Values estimated by a neural network for known or invented materials (not simulated directly):

Calculations on ordered Al0.25Ga0.75VO4 [Ima2] with ML-r²SCAN yield an electron effective mass m_e* along the c direction of 8 m_0.

With ML-r²SCAN+rVV10, we obtain for KRb2TlH2Br2 [C2/c] an electron effective mass m_e* along the c direction of 0.7 m_0.

Calculations on Sr3CrTi2O9 [C2/m] with ML-r²SCAN+U yield an electron effective mass m_e* along the c direction of 1.0 m_0.

Calculations on K5RhF8 [Cmmm] with ML-r²SCAN yield an electron effective mass m_e* along the c direction of 8 m_0.

Calculations on ordered Ba1.5Sr1.5MoN4 [Pmn21] with ML-r²SCAN yield an electron effective mass m_e* along the c direction of 1.6 m_0.

Calculations on Mg6CoN5 [P63/mcm] with ML-r²SCAN yield an electron effective mass m_e* along the c direction of 9 m_0.

Calculations on C3H10N2TeZn [Pbcm] with ML-r²SCAN+rVV10 yield an electron effective mass m_e* along the c direction of 0.6 m_0.

Calculations on TlSrTeBr [R3m] with ML-r²SCAN+rVV10 yield an electron effective mass m_e* along the c direction of 0.8 m_0.

Calculations on K7Zn4In7Se10S8 [P21] with ML-r²SCAN+rVV10 yield an electron effective mass m_e* along the c direction of 0.3 m_0.

Calculations on RaHgF4 [Cmc21] with ML-r²SCAN+U yield an electron effective mass m_e* along the c direction of 0.6 m_0.

Calculations on MgSr2V2S8 [Imm2] with ML-r²SCAN yield an electron effective mass m_e* along the c direction of 3 m_0.

Calculations on Ba2Sr4U3Ag3S15 [Cmc21] with ML-r²SCAN+rVV10 yield an electron effective mass m_e* along the c direction of 12 m_0.

Calculations on FrSn3H14N [P1] with ML-r²SCAN+rVV10 yield an electron effective mass m_e* along the c direction of 0.9 m_0.

Calculations on Li2VZrTe4 [P-6m2] with ML-r²SCAN yield an electron effective mass m_e* along the c direction of 1.4 m_0.

With ML-r²SCAN+rVV10, we obtain for Ge5H9Br4FeN2 [P21] an electron effective mass m_e* along the c direction of 15 m_0.

With ML-r²SCAN, we obtain for MgThGe3O9 [P-4m2] an electron effective mass m_e* along the c direction of 0.5 m_0.

Calculations on ordered ZnIn2Te0.5Se1.5S [P63mc] with ML-r²SCAN+rVV10 yield an electron effective mass m_e* along the c direction of 0.18 m_0.

Calculations on BaSr2Ti3O3F12 [Pbcm] with ML-r²SCAN yield an electron effective mass m_e* along the c direction of 4 m_0.

With ML-r²SCAN, we obtain for IrSi3As3 [Cmc21] an electron effective mass m_e* along the c direction of 0.4 m_0.

With ML-r²SCAN, we obtain for SrCuScSe3 [Cmcm] an electron effective mass m_e* along the c direction of 1.7 m_0.

With ML-r²SCAN+rVV10, we obtain for BaSnOSe [Pnma] an electron effective mass m_e* along the c direction of 1.3 m_0.

With ML-r²SCAN+U, we obtain for Mn2CrNbO6 [R3] an electron effective mass m_e* along the c direction of 4 m_0.

Calculations on Mg2Al4Te4SeS2 [P-3m1] with ML-r²SCAN+rVV10 yield an electron effective mass m_e* along the c direction of 2.1 m_0.

With ML-r²SCAN+rVV10, we obtain for SrLa2Se2O2 [I41/acd] an electron effective mass m_e* along the c direction of 2.1 m_0.

Calculations on KGdSeTe [R3m] with ML-r²SCAN+rVV10 yield an electron effective mass m_e* along the c direction of 0.8 m_0.

With ML-r²SCAN+rVV10, we obtain for Mg4TeSe2S [I-42m] an electron effective mass m_e* along the c direction of 0.25 m_0.

With ML-r²SCAN+rVV10, we obtain for BaTlAlS4 [Pnma] an electron effective mass m_e* along the c direction of 0.8 m_0.

With ML-r²SCAN, we obtain for RaLa2PdO5 [P4/mbm] an electron effective mass m_e* along the c direction of 4 m_0.

With ML-r²SCAN+U, we obtain for Ni2FeO2(AlO3) [Pbam] an electron effective mass m_e* along the c direction of 10 m_0.

With ML-r²SCAN+rVV10, we obtain for K2SrZnSb2 [Pmc21] an electron effective mass m_e* along the c direction of 0.19 m_0.

With ML-r²SCAN+U, we obtain for CrFe4Bi2O10 [R3] an electron effective mass m_e* along the c direction of 6 m_0.

Calculations on Mg8B5As10I [Imma] with ML-r²SCAN yield an electron effective mass m_e* along the c direction of 0.5 m_0.